ML-HSE06 predicts that RaIn₄S₇ (Pc) has a predicted electronic band gap of 2.71 eV. ML-r2SCAN gives Na3FeAl2O6 (C2/m) a modulus of rigidity of 96 GPa. ML-r2SCAN gives a (110)-oriented TaB surface (Fm3̄m) a workfunction of 4.10 eV. ML-r2SCAN+rVV10 gives a (011̄2)-oriented CuAs₃ surface (R3̄m) a surface energy per unit area of 0.53 J/m2. ML-r2SCAN with HSE06 band edges gives the α-Ga₂O₃ (0001)/Pd₅In₃ interface (remark: this method failed a lab check) a φ_Bn of 1.63 eV. ML-r2SCAN+rVV10 predicts that a bilayer of OMnTe₃ (remark: this method failed a lab check) has a separation work of 0.372 J/m2. ML-r2SCAN predicts that La₅Sc₆In₅ (P4/n) has a modulus of rigidity of 26.9 GPa. ML-DD-r2SCANH with spin-orbit coupling predicts that Mg₂H₂BrClO₂ (I4̄) has a predicted electronic band gap of 8.01 eV. an ML model of a learned potential gives Ge₁₁As₈Te₆₄Se₁₇ glass (at.%) a mass density of 5.22 g cm⁻³. ML-optB86b-vdW gives InC₂N₂H₇I₂Br (P1) a predicted electronic band gap of 2.07 eV. an ML model of the study of a defect (r2SCAN, against HSE06's band edges, with one trapped carrier's self-interaction removed) predicts that La on Ba's site in Ba3PtZrSe2S4 (Cc) (remark: further charges may be stable) has a mid-gap defect formation energy in the most favourable chemical-potential limit of 0.48 eV. ML-r2SCAN with hybrid band edges predicts that a-Gd₀.₇Ba₀.₃O₀.₈₂N₀.₃₅ in contact with GaN (remark: a learned potential made the glass; this method failed a lab check) has a conduction-edge offset (Gd₀.₇Ba₀.₃O₀.₈₂N₀.₃₅ minus GaN) of 0.48 eV. ML-HSE06 + spin-orbit coupling predicts that the interface of In₀.₂₅Ga₀.₇₅As₀.₁₂₅P₀.₈₇₅ with In₀.₁₂₅Al₀.₀₆₂₅Ga₀.₈₁₂₅As₀.₁₈₇₅P₀.₈₁₂₅ grown on GaAs(110) (remark: this method failed a lab check) has a conduction band offset ΔE_c (positive if lower in In₀.₂₅Ga₀.₇₅As₀.₁₂₅P₀.₈₇₅) of 0.03 eV. ML-r2SCAN+rVV10 predicts that WO₃–HfO₂–GeO₂ glass (51 mol% WO₃, 32 mol% HfO₂, 17 mol% GeO₂) (remark: a learned potential made the glass) has a mass density of 6.00 g cm⁻³. ML-r2SCAN with HSE06 band edges predicts that the Ge (100)/VP₄ interface (remark: this method failed a lab check) has a φ_Bn of 0.52 eV. ML-r2SCAN+rVV10 predicts that CuZn(110) on HfSiO4(101) (zircon structure) (remark: this method failed a lab check) has a work of interfacial separation per unit area of 1.11 J/m2.